# A fitted model's guesses for real and hypothetical materials (not calculations)

[ML-r²SCAN] amorphous Si33.9La1.4O54.4N10.4 (remark: a learned potential made the glass): estimated E_g (with band tails) = 3.7 eV
[ML-r²SCAN] Al(Zr) alloy at 900 K: segregation free energy at grain boundaries (ΔF_seg) = -0.4 eV